ML estimates for real and hypothetical materials (not calculations):

formula; space group; case; theory; remark; result
face-centered cubic Au(110) deposited on rhombohedral B₆As(011̄2); -; -; ML-r2SCAN+rVV10; this method failed a lab check; work of separation 2.44 J m-2
MgZnBe₂Se₄; #7; -; ML-DFT-r2SCAN; -; ε_elec from r2SCAN 5.39
Cu₂Ga₂Te₃S; #5; substitutional Pa impurity at the Te site (PaTe), growth conditions giving the lowest defect formation energy; ML-r2SCAN+rVV10 with HSE06 band edges; further charges may be stable; defect formation energy at mid-gap 3.82 eV
Ba4Yb6O13; Iba2; (130) surface, from the bulk band edges; ML-DFT-r2SCAN; -; IP 3.59 eV